Approximate values from a learned model for known or invented materials (not calculations)

- rhombohedral AlCl3(10-14) surface (R-3), from the bulk band edges: ML-r2SCAN+U+rVV10 IP 8.92 eV
- orthorhombic In(ZrN2)F(010) surface (Cmcm), from the bulk band edges: ML-r²SCAN IP 5.83 eV
- monoclinic AcAlO3(101) surface (Cc), from the bulk band edges: ML-HSE IP 6.89 eV
- monoclinic Ba3Ta3Be2F25(001) surface (P21/m), from the bulk band edges: ML-HSE IP 11.22 eV